Approximate values: calculated results with some random noise added.

Going by approximate r2SCAN meta-GGA, the vacancy–solute binding energy (positive values indicate attraction) for the Zr–vacancy pair moving on the Ag sublattice in Ag (Fm3̄m, fcc) should be -0.04 eV.
Modelling a SbI₃/MoSi₂N₄ heterobilayer with approximate r²SCAN+rVV10 with HSE06 band edges, one finds that the conduction-band edge of the top layer above that of the bottom layer is about -0.95 eV.
In the approximate HSE06 hybrid DFT description of the vacancy–Sc complex (VO–ScZr) in monoclinic ZrO₂, the binding energy of the complex for (Sc_Zr–V_O)²⁺ from Sc_Zr⁰ + V_O²⁺ (positive = bound) is 0.8 eV.
Note on the O–Y complex (Oᵢ–Y_Al) in α-Al₂O₃ (remark: Y_Al–O_i(-2) is lower with its parts further apart): charge-state transition level (2-/0) referenced to the VBM with approximate r2SCAN meta-GGA is 3.37 eV.
Result for the Ca–vacancy pair moving on the Zn sublattice in ZnSe (F4̄3m, zinc-blende, 2- charge state) (remark: The r2SCAN search in 128 sites also met a path whose top is at only about 1.3 eV), approximate HSE06 hybrid DFT level, E_mig for 3D diffusion: about 1.03 eV.
Using approximate HSE06 hybrid DFT, we find that the metastable charge-state transition level (4+/5+) under the CBM for the Y–N complex (YHf–NO) in ordered Hf₀.₅Zr₀.₅O₂ (Pc, an ordered alloy) (remark: the host may rearrange around N_O–Y_Hf(+4); N_O–Y_Hf(+4) may not be converged) is 5.48 eV.
The electron Schottky barrier shift Δφ_Bn obtained with approximate r²SCAN (Ansatz, unrelaxed, spin orbit: False) for sample 23 of the junction between amorphous Ti₀.₅₀Si₀.₅₀ and the underlying Si with one Sb atom in an interstice of the film (site 1, coordination shell of 4 Ti and 5 Si) is -0.08 eV.
